Values estimated by a neural network for possibly hypothetical materials (not first-principles results):

With ML-r²SCAN, we obtain for intermetallic Er₃Ga₂ (space group P4₂/mnm, tetragonal) an elastic stiffness C11 of 122 GPa.
With ML-r²SCAN, we obtain for SrLa₂Al₂S₇ (strontium lanthanum aluminum sulfide) (space group I4/mmm, tetragonal) (evaluated at temperature T = 300 K) a lattice thermal conductivity along the c axis of 1.32 W m⁻¹ K⁻¹.
Calculations on intermetallic Pd₁₂Ni₃Zn (space group P4/mmm, tetragonal) with ML-r²SCAN yield a ρλ along the most favorable axis of 8.1 ×10⁻¹⁶ Ω m².
With ML-r²SCAN+U, we obtain for YZrTiS6 (space group Cc) a predicted smallest valence-to-conduction band separation at the same k-point of 0.86 eV.